| Crystal | Theory | Remark | Young's modulus [GPa] |
|---|---|---|---|
| a-Te<sub>53</sub>S<sub>36</sub>K<sub>11</sub> | ML-r2SCAN+rVV10 | a learned potential made the glass | 17.4 |
| a-Si<sub>51</sub>Se<sub>49</sub> | ML-r2SCAN+rVV10 | a learned potential made the glass | 31.3 |
| a-Al<sub>2</sub>O<sub>3</sub>-SiO<sub>2</sub>-ZrO<sub>2</sub> (39.7 mol% SiO<sub>2</sub> and 13.2 mol% ZrO<sub>2</sub>, balance Al<sub>2</sub>O<sub>3</sub>) | ML-r2SCAN+rVV10 | a learned potential made the glass | 122 |
| a-C<sub>47</sub>Al<sub>45</sub>H<sub>5</sub>N<sub>3</sub> (ρ = 2.060 g/cm³) | ML-r2SCAN+rVV10 | a learned potential made the glass | 150 |
| a-C<sub>64</sub>Sr<sub>36</sub> (ρ = 1.909 g/cm³) | ML-r2SCAN+rVV10 | a learned potential made the glass | 48.2 |
| Fe<sub>54</sub>B<sub>25</sub>Ga<sub>12</sub>Co<sub>9</sub> metallic glass | ML-r2SCAN | a learned potential made the glass; the modulus is about 15% above a fully relaxed glass's | 169 |
| amorphous Ge35S28W37 | ML-r2SCAN+rVV10 | a learned potential made the glass | 95 |
| Nb<sub>55</sub>Fe<sub>40</sub>Si<sub>5</sub> metallic glass | ML-r2SCAN | a learned potential made the glass; the modulus is about 15% above a fully relaxed glass's | 125 |
| a-La<sub>2</sub>O<sub>3</sub>-Ta<sub>2</sub>O<sub>5</sub>-Nb<sub>2</sub>O<sub>5</sub> (34 mol% Ta<sub>2</sub>O<sub>5</sub> and 17 mol% Nb<sub>2</sub>O<sub>5</sub>, balance La<sub>2</sub>O<sub>3</sub>) | ML-r2SCAN+rVV10 | a learned potential made the glass | 82 |
| a-Si<sub>33</sub>B<sub>29</sub>Ga<sub>24</sub>Au<sub>14</sub> | ML-r2SCAN | a learned potential made the glass; the modulus is about 15% above a fully relaxed glass's | 96 |
| amorphous Co56B40Nb4 | ML-r2SCAN | a learned potential made the glass; the modulus is about 15% above a fully relaxed glass's | 227 |
| amorphous Sn59As24Zn17 oxide | ML-r2SCAN+rVV10 | a learned potential made the glass | 105 |